Fe4GeSi (P4/nmm) by ML-r²SCAN => elastic constant C12 138 GPa